Compound; Symmetry; Functional; Result
Pd8SnAl5Sc2; P4/mmm; ML-DFT-r2SCAN; estimated E_gap 0.00 eV
ZnMnSc2C; P4/mmm; ML-DFT-PBEsol; G 83 GPa